{"formula": "glassy Sc-Hf-O (cation ratio Sc:Hf = 77:23)", "xc": "ML-r2SCAN+rVV10", "remark": "a learned potential made the glass", "Young's modulus [GPa]": 142}
{"formula": "glassy Ag-S-Ga-As (30 at.% S, 18 at.% Ga and 14 at.% As, balance Ag)", "xc": "ML-r2SCAN with HSE06's shift", "remark": "a learned potential made the glass; this method failed a lab check", "estimated Tauc gap [eV]": 1.0}
{"formula": "Zn3Sb2", "sg": "I41/acd", "case": "(112) surface", "xc": "ML-r²SCAN", "ionization energy [eV]": 4.5}
{"formula": "Cu2 Ir1 Mg4 Y1 Yb1", "sg": "P3m1, #156", "xc": "ML-r²SCAN", "shear modulus [GPa]": 30}
{"formula": "In2 S4 Sr1", "sg": "C2/m, #12", "case": "Sr vacancy migration, ion charge: 2, path: the easiest", "xc": "ML-r2SCAN+rVV10 on a learned potential's paths", "migration barrier [eV]": 1.1}
{"formula": "MgS/In0.6875Ga0.3125P on GaAs(001)", "xc": "ML-HSE06 + SOC", "remark": "this method failed a lab check", "hole barrier from the first layer into the second [eV]": -2.1}
{"formula": "glassy Sb-S-Ga (18 at.% S and 5 at.% Ga, balance Sb)", "xc": "ML-r2SCAN+rVV10", "remark": "a learned potential made the glass", "density [g/cm³]": 5.6}
{"formula": "Li8 O6 Pb1", "sg": "R-3, #148", "case": "C incorporated on the O sublattice (C_O)", "xc": "ML-HSE06", "remark": "further charges may be stable", "transition level above valence band (+1/0) [eV]": 2.8}
{"formula": "MoBi2O6", "sg": "P-1", "case": "(001) surface", "xc": "ML-r2SCAN+rVV10", "ionization energy [eV]": 7.0}
{"formula": "La3AgIn3Ge2", "sg": "P-62m", "xc": "ML-r2SCAN, quasi-harmonic to first order", "mean linear thermal expansion at 300 K by r2SCAN [10⁻⁶/K]": 16}
{"formula": "Bi1 Nb1 O4", "sg": "I41/a, #88", "xc": "ML-r²SCAN", "electronic permittivity by r2SCAN": 5.8}
{"formula": "Ca3 Ga3 Ge2 O14 Ta1", "sg": "P321, #150", "xc": "ML-HSE06", "remark": "without LO-TO splitting", "top optical phonon [cm-1]": 865}
{"formula": "Cs1 F3 Na1", "sg": "I4/mcm, #140", "case": "at T = 300 K", "xc": "ML-r²SCAN", "isotopically pure lattice thermal conductivity [W/(m K)]": 1.5}
{"formula": "Zn0.3125Cd0.6875Se/CdTe on InAs0.3125P0.6875(110)", "xc": "ML-HSE06 + SOC", "remark": "this method failed a lab check", "hole barrier from the first layer into the second [eV]": -1.2}
{"formula": "Lu23 O48 Sb1 Sr12", "sg": "Cm, #8", "xc": "ML-r²SCAN", "hole mass [m_e]": 7}
{"formula": "As2SeO6 homobilayer", "xc": "ML-r2SCAN+rVV10", "remark": "this method failed a lab check", "work of separation [J/m²]": 0.37}
{"formula": "MnRh", "sg": "P4/mmm", "xc": "ML-PBEsol", "phonon-limited resistivity at 300 K [μΩ cm]": 12}
{"formula": "Sc5Si3 deposited on Si(100), with interfacial P", "xc": "ML-r²SCAN", "interface energy [J/m²]": 0.5}
{"formula": "TiSe deposited on Si(110), with interfacial Be", "xc": "ML-r2SCAN with HSE06 band edges", "remark": "this method failed a lab check", "electron barrier [eV]": 0.5}
{"formula": "As6 Nb1 O14 P1", "sg": "P-1, #2", "xc": "ML-r²SCAN", "energy of formation [eV/atom]": -1.6}
{"formula": "Ta", "sg": "P63/mmc, #194", "case": "dilute limit of Al doping", "xc": "ML-r²SCAN", "heat of solution from its element [eV]": -0.6}
{"formula": "glassy tantalum titanium tungsten oxide (Ta0.48Ti0.28W0.24O2.48)", "xc": "ML-r²SCAN", "remark": "a learned potential made the glass", "static dielectric constant": 19}
{"formula": "film of Ru3Zr on a-SiO2", "xc": "ML-r²SCAN", "remark": "a learned potential made the glass; this method failed a lab check", "effective work function [eV]": 4.1}
{"formula": "Ni1 O6 V2", "sg": "Pbcn, #60", "xc": "ML-r²SCAN", "remark": "without LO-TO splitting", "top optical phonon [cm-1]": 902}
{"formula": "tetragonal Cu2ZnGeSe4(101)/hexagonal MoS2(0001) interface", "xc": "ML-r2SCAN+rVV10", "remark": "this method failed a lab check", "work of separation [J/m²]": 0.2}
{"formula": "Si0.46875Ge0.53125/Si0.4375Ge0.5625 on Si(001)", "xc": "ML-HSE06 + SOC", "remark": "this method failed a lab check", "hole barrier from the first layer into the second [eV]": 0.0}
{"formula": "Fe1 O3 Sb1", "sg": "Cmmm, #65", "xc": "ML-r2SCAN+U and HSE06", "electronic permittivity": 5.4}
{"formula": "In0.375Al0.625P/In0.375Ga0.625As0.5625Sb0.4375 on a (110) AlAs0.25Sb0.75 substrate", "xc": "ML-HSE06 + SOC", "remark": "this method failed a lab check", "hole barrier from the first layer into the second [eV]": -0.8}
{"formula": "monolayer PtSe2/MoSi2(110) interface", "xc": "ML-r2SCAN+rVV10", "unrelaxed work of separation [J/m²]": 1.1}
{"formula": "hexagonal Hf5Ge3(0001) on trigonal SnSe2(0001)", "xc": "ML-r2SCAN+rVV10 with HSE06 band edges", "remark": "this method failed a lab check", "electron barrier [eV]": 0.2}
{"formula": "Ir2 Ni2 Ru3 Si5", "sg": "I-4, #82", "xc": "ML-r²SCAN", "estimated band gap [eV]": 0.0}
{"formula": "melt-quenched amorphous Mn-Hf-Ga (34 at.% Hf and 7 at.% Ga, balance Mn)", "xc": "ML-r²SCAN", "remark": "a learned potential made the glass; the modulus is about 15% above a fully relaxed glass's", "Young's modulus [GPa]": 95}